Values estimated by a neural network (not simulated directly)

When Al$_{11}$GaAg$_{12}$Se$_{12}$S$_{12}$ (P1) is calculated with ML-r2SCAN+rVV10, the directionally averaged lattice thermal conductivity κ$_{l}$ at 300 K for a monoisotopic composition (Peierls–Boltzmann equation, r2SCAN) is 0.51 W/mK. When TiHf$_{3}$Cs$_{8}$Te$_{8}$Se$_{4}$ (P-1) is calculated with ML-DFT-r2SCAN, the directionally averaged lattice thermal conductivity κ$_{l}$ at 300 K for a monoisotopic composition (Peierls–Boltzmann equation, r2SCAN) is 0.240 W/mK. When Lu2FeCoO6 (R3m) (at 300 K) is calculated with ML-r2SCAN+U, the isotopically pure lattice thermal conductivity is 8.7 W/mK. We ran ML-DFT-r2SCAN on SrSb2B2O7 (R32) (at 300 K) and found that its isotopically pure lattice thermal conductivity is 2.45 W/mK. When Ca3Ga2N4 (C2/m) (temperature: 300) is calculated with ML-DFT-r2SCAN, the directionally averaged lattice thermal conductivity κ$_{l}$ at 300 K for a monoisotopic composition (Peierls–Boltzmann equation, r2SCAN) is 10.2 W/mK. We ran ML-DFT-r2SCAN on TmBO$_{3}$ (thulium borate) (Ama2) (temp. 300 K) and found that its isotopically pure lattice thermal conductivity is 4.6 W/mK. We ran ML-DFT-r2SCAN on Rh$_{2}$BaN$_{4}$S$_{6}$ (Pbca) (temp. 300 K) and found that its isotopically pure lattice thermal conductivity is 2.28 W/mK. When Cr$_{4}$ScCuS$_{8}$ (F-43m) is calculated with ML-r2SCAN+rVV10, the directionally averaged lattice thermal conductivity κ$_{l}$ at 300 K for a monoisotopic composition (Peierls–Boltzmann equation, r2SCAN) is 10.8 W/mK. We ran ML-DFT-r2SCAN on Sr2B2O5 (Immm) (temperature: 300) and found that its directionally averaged lattice thermal conductivity κ$_{l}$ at 300 K for a monoisotopic composition (Peierls–Boltzmann equation, r2SCAN) is 3.5 W/mK. When ordered MgTe$_{0.25}$Se$_{0.75}$ (I-42m) (temperature: 300) is calculated with ML-DFT-r2SCAN, the directionally averaged lattice thermal conductivity κ$_{l}$ at 300 K for a monoisotopic composition (Peierls–Boltzmann equation, r2SCAN) is 13.4 W/mK. When NbGaSr$_{2}$O$_{6}$ (Fm-3m) (temperature: 300) is calculated with ML-DFT-r2SCAN, the directionally averaged lattice thermal conductivity κ$_{l}$ at 300 K for a monoisotopic composition (Peierls–Boltzmann equation, r2SCAN) is 5.8 W/mK. We ran ML-r2SCAN+rVV10 on ordered Zn$_{0.5}$Hg$_{0.5}$Se (I-42d) (temperature: 300) and found that its directionally averaged lattice thermal conductivity κ$_{l}$ at 300 K for a monoisotopic composition (Peierls–Boltzmann equation, r2SCAN) is 0.83 W/mK. We ran ML-r2SCAN+rVV10 on Cd$_{2}$ZnMgLa$_{2}$Se$_{7}$ (Cmc2$_{1}$) and found that its directionally averaged lattice thermal conductivity κ$_{l}$ at 300 K for a monoisotopic composition (Peierls–Boltzmann equation, r2SCAN) is 1.13 W/mK. We ran ML-DFT-r2SCAN on PbHf15O32 (Im-3m) (at 300 K) and found that its isotopically pure lattice thermal conductivity is 5.4 W/mK. When Al$_{4}$Y$_{2}$Ca$_{6}$O$_{15}$ (C2) is calculated with ML-DFT-r2SCAN, the directionally averaged lattice thermal conductivity κ$_{l}$ at 300 K for a monoisotopic composition (Peierls–Boltzmann equation, r2SCAN) is 1.44 W/mK. We ran ML-DFT-r2SCAN on SrO$_{3}$ (P6$_{3}$22) (temp. 300 K) and found that its isotopically pure lattice thermal conductivity is 3.08 W/mK. We ran ML-DFT-r2SCAN on SnHfLi$_{2}$O$_{5}$ (P-1) and found that its directionally averaged lattice thermal conductivity κ$_{l}$ at 300 K for a monoisotopic composition (Peierls–Boltzmann equation, r2SCAN) is 4.7 W/mK. We ran ML-DFT-r2SCAN on Sr3BeSnP4 (I-42d) (temperature: 300) and found that its directionally averaged lattice thermal conductivity κ$_{l}$ at 300 K for a monoisotopic composition (Peierls–Boltzmann equation, r2SCAN) is 2.19 W/mK. We ran ML-DFT-r2SCAN on WIn$_{6}$O$_{12}$ (R-3) (temp. 300 K) and found that its isotopically pure lattice thermal conductivity is 3.4 W/mK. We ran ML-DFT-r2SCAN on CsScSe2 (R3m) and found that its directionally averaged lattice thermal conductivity κ$_{l}$ at 300 K for a monoisotopic composition (Peierls–Boltzmann equation, r2SCAN) is 2.62 W/mK. We ran ML-r2SCAN+rVV10 on WGdLiS$_{4}$ (P6$_{3}$/mmc) and found that its directionally averaged lattice thermal conductivity κ$_{l}$ at 300 K for a monoisotopic composition (Peierls–Boltzmann equation, r2SCAN) is 5.8 W/mK. We ran ML-DFT-r2SCAN on ScCaIO₆ (P3̄1c) and found that its directionally averaged lattice thermal conductivity κ$_{l}$ at 300 K for a monoisotopic composition (Peierls–Boltzmann equation, r2SCAN) is 7.0 W/mK. When HgSn$_{2}$O$_{2}$Br$_{2}$ (C2/m) (temp. 300 K) is calculated with ML-r2SCAN+rVV10, the isotopically pure lattice thermal conductivity is 1.49 W/mK. When GaAg$_{2}$Na$_{3}$S$_{4}$ (P2$_{1}$/c) is calculated with ML-r2SCAN+rVV10, the directionally averaged lattice thermal conductivity κ$_{l}$ at 300 K for a monoisotopic composition (Peierls–Boltzmann equation, r2SCAN) is 0.49 W/mK.